AgCdTeCl in Pmma, (001) surface by ML-r2SCAN+rVV10 → surface energy 0.21 J/m2
triclinic KAgTe(010) surface in P$\bar{1}$ by ML-r2SCAN+rVV10 → surface energy 0.32 J/m2